Estimated by a model fitted to DFT

{"compound": "diamond cubic silicon", "space_group": "Fd-3m", "system": "Fe interstitial complexed with As at a substitutional site", "method": "surrogate HSE06 hybrid DFT", "pairing energy for (As(Si)-Fe(i))^{0} from As(Si)^{+} + Fe(i)^{0} + e⁻ (isolated defects minus complex) [eV]": 0.09}